A fitted model's guesses (not simulated directly):

[ML-r²SCAN] Pd5 Rh7 Se15 (Fd3̄m, #227): reflectance (450 nm) = 47.5 %
[ML-r²SCAN] Hf2FeCoSb2 (P-4m2): transverse sound speed = 2.77 km/s